Properties predicted by machine learning:

With ML-r2SCAN meta-GGA, we obtain for the (110) surface of Cu3ZnN (Pm-3m) a surface formation energy of 1.22 J m⁻².
With ML-HSE06 hybrid DFT, we obtain for Br substituting for S in Bi3 Ir1 Ru3 S5 (#198) (remark: further charges may be stable) a (-1/0) acceptor level above the valence band of 1.19 eV.
Calculations on Co1 Ir1 La6 Pb2 (#12) with ML-r2SCAN meta-GGA yield an ωp of 2.23 eV.
Calculations on GaAs0.875Sb0.125/GaAs0.375P0.625 on GaAs(001) with ML-HSE06 + SOC (remark: this method failed a lab check) yield a valence band lineup (GaAs0.875Sb0.125 measured from GaAs0.375P0.625) of 0.38 eV.
Calculations on Rb4Re2OAt10 (I4/mmm) with ML-r2SCAN+rVV10 and HSE06 yield a static dielectric constant ε0 of 8.2.
Calculations on Co3 Cr4 Lu1 O12(111) surface (#204) with ML-r2SCAN meta-GGA yield an E_vac − E_VBM of 5.19 eV.
Calculations on La0.47Si0.38Zr0.15O1.284N0.321 glass with ML-r2SCAN+rVV10 (remark: a learned potential made the glass) yield a density of 5.08 g cm⁻³.
Calculations on Rb3 Sc2 Te6 Tl3(110) surface (#76) with ML-r2SCAN meta-GGA yield an E_vac − E_VBM of 4.30 eV.
With ML-r2SCAN+rVV10 with HSE06 band edges, we obtain for the NaCl(100)/Si(100) interface, lattice match 3 a valence band lineup (NaCl measured from Si) of -3.76 eV.
With ML-r2SCAN on a learned potential's paths, we obtain for O diffusion via vacancies in K1 Mn1 O4 (#14) (ion charge: -2, path: the easiest) a diffusion barrier of 0.56 eV.
With ML-r2SCAN with HSE06 band edges, we obtain for a TiTe contact to GaN(000-1) (remark: this method failed a lab check) a ΦBn of 0.37 eV.
Calculations on Li2Mg2(PO4)2(OH)2·5H2O (C2/c) with ML-r2SCAN+rVV10 yield a shear modulus of 30.6 GPa.
With ML-r2SCAN meta-GGA, we obtain for Cu4 Ni14 Y3 Zn3 Zr3 (#156) a formation energy of -0.35 eV per atom.
With ML-r2SCAN meta-GGA, we obtain for the Bi_Dy–Dy_Bi double antisite in Bi1 Dy1 (#221) (charge: 0) an E_f (close antisite pair) of 3.39 eV.
With ML-r2SCAN+rVV10, we obtain for amorphous As18Ge21Se47Te14 (remark: a learned potential made the glass) an elastic modulus of 17.4 GPa.
Calculations on (SiO2)0.43(MgO)0.32(HfO2)0.17(SrO)0.08 glass with ML-r2SCAN with HSE06's shift (remark: a learned potential made the glass; this method failed a lab check) yield an estimated optical band gap Eg from the Tauc plot of 6.15 eV.